Estimates, from a fitted model

Columns: ML-estimated forbidden gap [electron volts]; ML-estimated formation enthalpy [eV/atom]; ML-estimated incompressibility [GPa]; ML-estimated coefficient of thermal conductivity [W/(m K)]
Cd0.04Ga0.93Te0.07As0.96: 1.3 -0.40 71 10
Zn0.92Na0.08O: 3.2 -1.8 130 11
La3HgGaSe7: 2.0 -1.6 52 0.62
chlorine monoxide (No. 14): 4.8 -0.16 6.8 2.2
Eu2MnGe2Se6O: 2.0 -1.3 42 1.0
Zn0.76Co0.24S: 2.7 -0.9 74 5.6
Cs4Si(PSe3)4: 2.2 -0.75 13 0.54
KV2Br3O13: 2.4 -0.9 24 1.3
Ba3LaIr2O9: 0.48 -2.3 130 1.5
In2Ag2SnSe6: 1.3 -0.45 33 0.61
Dy3Hg2Te8Tl3: 0.9 -0.9 28 0.51
RbTb2AgSe4 (No. 63): 1.8 -1.7 46 1.1
Mn4As2Cl3: 2.2 -0.9 33 2.1
Cs3Sb11: 0.64 -0.24 14 0.9
tellurium monoxide: 2.2 -0.8 34 4.3
Mo0.69Ge0.31S0.13Se1.87: 1.2 -0.60 43 3.5
Cs2Sn(AsS3)2: 2.1 -0.72 19 0.77
O4.96PS0.04V: 2.2 -2.4 45 5.2
ClNdS (P4/nmm): 2.8 -2.5 69 1.7
Al0.6Ga0.4Er3S6 (No. 36): 2.9 -2.0 79 1.4
NaInS0.96Se1.04: 2.6 -1.0 45 1.6
Sm0.25Dy0.75FeO3: 2.0 -2.8 180 3.6
LaGe6Te8: 0.56 -0.40 37 0.9
BrTe3: 0.9 -0.14 19 0.9